ML-r2SCAN predicts that CoRuScTi (space group F-43m, #216) has a K0 of 157 GPa.
ML-r2SCAN predicts that NaCa2CuSeS2 (space group R3m) has a formation energy of -1.7 eV per atom.
ML-r²SCAN+U predicts that a neutral oxygen monovacancy (V_O) in Mn3Na3O10Ti2 (space group P-1, #2) (at the O-rich extreme) has a defect formation energy of 3.3 eV.
ML-r2SCAN predicts that CoLa3MoPuRbS5 (space group Cmcm, #63) has a formation energy of -1.7 eV per atom.
ML-r²SCAN+rVV10 gives BiLa2Si (space group Cmcm, #63) a K0 of 57 GPa.
ML-HSE06 + SOC predicts that the InxGa1−xP (x = 0.5)–Al0.0625Ga0.9375As0.75P0.25 heterointerface on GaAs(001) (remark: this method failed a lab check) has a VBM of the first layer relative to the second layer of -0.4 eV.
ML-r²SCAN with hybrid band edges gives Hf0.9Mg0.1S1.16N0.5 on 4H-SiC (remark: a learned potential made the glass; this method failed a lab check) a conduction band discontinuity (insulator relative to the semiconductor) of 0.1 eV.
an ML model of a dielectric-dependent hybrid + SOC predicts that NaTaO3/NaSbO3 on Sr0.5Ca0.5HfO3(001) (remark: this method failed a lab check) has a CBM of the second layer relative to the first layer of -1.7 eV.
ML-r²SCAN with HSE06 band edges predicts that Mg2La on CdS(000-1) (remark: this method failed a lab check) has an n-type SBH of -0.1 eV.
ML-r²SCANh predicts that O5TaV (space group Cc, #9) has an ε_inf of 4.4.
ML-HSE06 + SOC predicts that the In0.25Al0.125Ga0.625P–InP heterointerface on GaAs(001) (remark: this method failed a lab check) has a CBM of the second layer relative to the first layer of -0.4 eV.
ML-r²SCAN+rVV10 gives the FLaS(10-12) surface (space group P63/mmc, #194) an ionization potential (IP) of 5.3 eV.